Task: estimate the ML-r2SCAN meta-GGA result for MnMgTiS4 (Cm).
Answer: average sound velocity 3.43 km s⁻¹

Q: What does ML-r2SCAN meta-GGA give for BaFeGe3 (I4mm, no. 107)?
A: The average sound velocity is 2.68 km s⁻¹.